Surrogate-model predictions

compound; space group; case; theory; remark; result
tetragonal SrTiO3; I4/mcm; Fe on Sr's site next to Mo on Sr's site; ML-estimated HSE06 hybrid DFT; shallow levels aren't counted; ε(+6/+5) − E_v 0.12 eV
zinc-blende ZnS; F-43m; Mg on Zn's site next to interstitial N; estimated HSE06 hybrid DFT; shallow levels aren't counted; ε(+2/+1) − E_v 0.12 eV
β-Ga2O3; C2/m; Te on O's site next to a vacancy of Ga; ML-estimated HSE06 hybrid DFT; -; complex binding energy (Te_O× + v_Ga′′′ -> (Te_O-v_Ga)′′′, > 0 is attractive) 1.42 eV
wurtzite AlN; P63mc; Fe on Al's site next to Ti on Al's site; ML-HSE06 hybrid DFT; shallow levels aren't counted; ε(0/-1) − E_v 4.06 eV
La₂O₃ (lanthanum oxide); P3̄m1; interstitial vanadium diffusion, hexagonal, charge state +1; ML-estimated r2SCAN meta-GGA; -; migration barrier 1.27 eV
ZnTe; F-43m; Mg on Zn's site next to Nb on Zn's site; ML-predicted HSE06 hybrid DFT; -; complex binding energy (neutral defects, > 0 is attractive) 0.09 eV
rutile tin dioxide; -; C–C complex (C_Sn–C_O); surrogate HSE06 hybrid DFT; -; complex binding energy (neutral defects, > 0 is attractive) 3.21 eV
zinc-blende AlAs; F-43m; vacancy of Al next to interstitial Fe; ML-predicted HSE06 hybrid DFT; -; complex binding energy (neutral defects, > 0 is attractive) 2.12 eV
HfZrO₄ (HZO); Pc; Mn–C complex (Mn_Zr–C_O), ordered alloy; ML-HSE06 hybrid DFT; -; complex binding energy (neutral defects, > 0 is attractive) 3.72 eV
Si (silicon); -; O–Cu complex (Oᵢ–Cuᵢ); ML-HSE06 hybrid DFT; -; complex binding energy (Cuᵢ• + Oᵢ× -> (Cuᵢ-Oᵢ)•, > 0 is attractive) 0.28 eV
2H-tungsten diselenide; -; Cr–Sn complex (Crᵢ–Sn_W); ML-predicted HSE06 hybrid DFT; -; complex binding energy (neutral defects, > 0 is attractive) 2.94 eV
monoclinic HfO2; P21/c; interstitial F next to interstitial N; surrogate HSE06 hybrid DFT; shallow levels aren't counted; ε(+3/+2) − E_v 0.38 eV
GaN (gallium nitride); -; vacancy–Y complex (v_Ga–Y_Ga); ML-estimated HSE06 hybrid DFT; shallow levels aren't counted; ε(-2/-3) − E_v 2.21 eV
In₂O₃ (indium oxide); Ia3̄; As–vacancy pair moving on the O sublattice, bixbyite, charge state +1; ML-estimated r2SCAN meta-GGA; -; migration barrier 2.39 eV
4H-silicon carbide; -; vanadium interstitial complexed with a Co interstitial; ML-HSE06 hybrid DFT; -; complex binding energy (Coᵢ• + vanadiumᵢ• -> (Coᵢ-vanadiumᵢ)••, > 0 is attractive) 0.44 eV
m-zirconia; -; Na–F complex (Naᵢ–Fᵢ); surrogate HSE06 hybrid DFT; -; complex binding energy (neutral defects, > 0 is attractive) 4.45 eV
anatase TiO2; I41/amd; Se on O's site next to interstitial F; estimated HSE06 hybrid DFT; shallow levels aren't counted; ε(+5/+3) − E_v 1.44 eV
α-tin monoxide; -; Si–Cl complex (Si_O–Cl_O); ML-predicted HSE06 hybrid DFT; -; complex binding energy (Cl_O• + Si_O× -> (Cl_O-Si_O)•, > 0 is attractive) 0.33 eV
InGaZnO4; P2/m; Ca on In's site next to Ge on In's site, an ordered alloy; surrogate HSE06 hybrid DFT; -; complex binding energy (Ca_In′ + Ge_In• -> (Ca_In-Ge_In)×, > 0 is attractive) 0.47 eV
alpha-alumina; -; Si–Sc complex (Si_Al–Sc_Al); estimated HSE06 hybrid DFT; shallow levels aren't counted; ε(-1/-3) − E_v 7.75 eV
beta-silicon nitride; P6₃/m; Be–Mg complex (Beᵢ–Mg_Si); ML-estimated HSE06 hybrid DFT; shallow levels aren't counted; ε(0/-2) − E_v 4.82 eV
α-quartz GeO2; P3121; S on O's site next to Si on O's site; ML-HSE06 hybrid DFT; -; complex binding energy (E_F at the CBM, > 0 is attractive) 0.93 eV
bixbyite scandium oxide; -; vacancy–C complex (v_Sc–C_O); ML-estimated HSE06 hybrid DFT; -; complex binding energy (E_F at the CBM, > 0 is attractive) -1.62 eV
ZrSiO₄ (zirconium silicate); I4₁/amd; Nᵢ diffusion, zircon-type, charge state -1; estimated r2SCAN meta-GGA; -; migration barrier 1.31 eV
cuprite (cuprous oxide); -; N–Fe complex (N_O–Fe_Cu); estimated HSE06 hybrid DFT; shallow levels aren't counted; ε(+1/0) − E_v 0.04 eV
ZrN (zirconium nitride); Fm3̄m; Sc–vacancy pair moving on the N sublattice, rock-salt; ML-r2SCAN meta-GGA; -; migration barrier 3.69 eV
ZnSe (zinc selenide); -; Nbᵢ diffusion, charge state +1; surrogate HSE06 hybrid DFT; -; migration barrier 1.13 eV
Si2N2O; Cmc21; Cr migration by the interstitial mechanism, orthorhombic, charge +3; estimated r2SCAN meta-GGA; -; migration barrier 0.75 eV
zinc-blende GaP; F-43m; In on Ga's site next to Y on Ga's site; estimated HSE06 hybrid DFT; -; complex binding energy (In_Ga× + Y_Ga× -> (In_Ga-Y_Ga)×, > 0 is attractive) -0.02 eV
HfSiO₄ (hafnium silicate); I4₁/amd; vacancy–Be complex (v_Si–Be_Si); surrogate HSE06 hybrid DFT; shallow levels aren't counted; ε(-2/-3) − E_v 2.93 eV
h-BN; P63/mmc; Al on B's site next to interstitial Co; surrogate HSE06 hybrid DFT; shallow levels aren't counted; ε(+1/0) − E_v 3.18 eV
diamond-cubic Ge; Fd-3m; Mn on Ge's site next to O on Ge's site; ML-estimated HSE06 hybrid DFT; -; complex binding energy (neutral defects, > 0 is attractive) 1.38 eV